Surrogate-model predictions for materials that may not exist:

Formula  Symmetry  System  Method  Remark  (0/-) acceptor level above the valence band [eV]
CaAs2O6  P-31m  C on As's site  ML-HSE06  further charges may be stable  1.9
MgAl₂S₄ (magnesium thioaluminate)  Pnma  substitutional N impurity at the S site  ML-HSE06  further charges may be stable  0.8
NaCdSb  Pnma  Cd vacancy  ML-HSE06  further charges may be stable  0.0
CuNiGeS₃  P2₁2₁2₁  antisite Cu on the Ni sublattice  ML-r2SCAN with HSE06 band edges  further charges may be stable  0.9
Li₂ZnSnS₄  Pmn2₁  missing S atom  ML-HSE06  further charges may be stable  2.9
ordered LiIn₀.₅Al₀.₅Te₂  C2/c  missing Li atom  ML-DD-RSH-CAM  further charges may be stable  0.5
La2MgPtO6  P21/c  La on Pt's site  ML-r2SCAN with HSE06 band edges  further charges may be stable  0.6
ordered Ga₀.₅Al₀.₅Sb  Pmc2₁  missing Sb atom  ML-r2SCAN with HSE06 band edges  further charges may be stable  0.5
ordered AgGaTe₀.₅Se₁.₅  C2  substitutional Mg impurity at the Ga site  ML-r2SCAN+rVV10 with HSE06 band edges  further charges may be stable  0.0
C₇H₆AgN₅  P2₁/c  antisite H on the C sublattice  ML-HSE06  further charges may be stable  1.5
Ba₂Si₂PdO₈  C2/m  missing O atom  ML-r2SCAN with HSE06 band edges  further charges may be stable  2.5
AgNiSbS₃  P2₁2₁2₁  substitutional Au impurity at the S site  ML-r2SCAN with HSE06 band edges  further charges may be stable  0.9
ordered W₀.₅Mo₀.₅S₂  Cmm2  substitutional N impurity at the S site  ML-r2SCAN+rVV10 with HSE06 band edges  further charges may be stable  0.1
GeSe₃S  P1  substitutional Br impurity at the S site  ML-r2SCAN+rVV10 with HSE06 band edges  further charges may be stable  1.1
BaNdGaO₄  P2₁2₁2₁  substitutional Mg impurity at the Ga site  ML-HSE06  further charges may be stable; 4f levels left out  0.9
Ba₆TiSi₂O₁₂  Pnnm  O self-interstitial  ML-r2SCAN with HSE06 band edges  further charges may be stable  2.2
ZnN₂  C2/c  substitutional C impurity at the N site  ML-r2SCAN with HSE06 band edges  further charges may be stable  0.9
Sr₂GaSiP  P2₁/m  substitutional B impurity at the Si site  ML-r2SCAN+rVV10 with HSE06 band edges  further charges may be stable  0.2
PdAs₂S₄  Cmm2  missing S atom  ML-r2SCAN+rVV10 with HSE06 band edges  further charges may be stable  1.3
Si₃N₄ (silicon nitride)  P6₃/m  substitutional Fe impurity at the Si site  ML-PBE0  further charges may be stable  0.9
Ca3SnS  Pm-3m  interstitial Sn  ML-DD-RSH-CAM  further charges may be stable  0.2
BaCuScTe2Se  Cmcm  K on Ba's site  ML-r2SCAN+rVV10 with HSE06 band edges  further charges may be stable  0.0
Ge(TaO₃)₂  P2₁/c  substitutional N impurity at the O site  ML-r2SCAN with HSE06 band edges  further charges may be stable  0.8
ZnInAlO₄  Cmcm  substitutional I impurity at the O site  ML-DD-RSH-CAM  further charges may be stable  5.1
Bi₁₄Mo₅O₃₆  C2  H in an interstitial position  ML-HSE06  further charges may be stable  3.3
C14H24Br3CoN4  P-1  K on Co's site  ML-HSE06  further charges may be stable  1.4
CsHoS2  R-3m  Ho on S's site  ML-r2SCAN+rVV10 with HSE06 band edges  further charges may be stable; 4f levels left out  2.9
MgAl2Te4  I-4  Te vacancy  ML-DD-RSH-CAM  further charges may be stable  2.3
AgScP₂S₆  P-31c  substitutional As impurity at the S site  ML-HSE06  further charges may be stable  1.4
Ga₃PTe₃  Cc  missing P atom  ML-r2SCAN with HSE06 band edges  further charges may be stable  0.3
CdSe (cadmium selenide)  P6₃mc  substitutional N impurity at the Se site  ML-r2SCAN+rVV10 with HSE06 band edges  further charges may be stable  0.2
CuGa₂AsTe₂  I-4m2  substitutional Ca impurity at the Ga site  ML-r2SCAN+rVV10 with HSE06 band edges  further charges may be stable  0.0